Estimates for ideal, clean interfaces

Compound	Functional	Remark	Interface separation energy [J m⁻²]
Pm-3m HoTl(110) on Pm-3m HoHg(111)	surrogate r2SCAN+rVV10	-	2.01
I4/mmm BaO2(001) covered by I4/mcm Mo2B(101)	surrogate r2SCAN+rVV10	this method failed a lab check: work of separation	4.29
C2/m Gd3BiO3(100) covered by Fm-3m Ag(100)	surrogate r2SCAN+rVV10	this method failed a lab check: work of separation	1.16
I4_1/amd TbPO4(110) covered by Pm-3m LaZn(110)	surrogate r2SCAN+rVV10	this method failed a lab check: work of separation	1.29
I41/a CaWO4(001) on Cmcm Sr2Ta2O7(010)	surrogate r2SCAN+rVV10	-	0.47
Fm-3m Li3Sb(100) on F-43m CdTe(100)	surrogate r2SCAN+rVV10	-	1.47
P4_12_12 SiO2(100) covered by I4/mcm Ta5Ge3(110)	surrogate r2SCAN+rVV10	this method failed a lab check: work of separation	2.9
Cmcm YGe(010) covered by Pm-3m LaCd(110)	surrogate r2SCAN+rVV10	-	1.83
Pm-3n Mo3Si(110) covered by Fd-3m ScNi2(110)	surrogate r2SCAN+rVV10	-	5.77
Fd-3m LaRh2(111) on Pnnm RuAs2(010)	surrogate r2SCAN+rVV10	this method failed a lab check: work of separation	2.5
I4_1/amd NbBO4(110) covered by Fd-3m Si(100)	surrogate r2SCAN+rVV10	-	1.31
Pnma Pd3B(001) covered by Fd-3m HfMo2(110)	surrogate r2SCAN+rVV10	-	4.57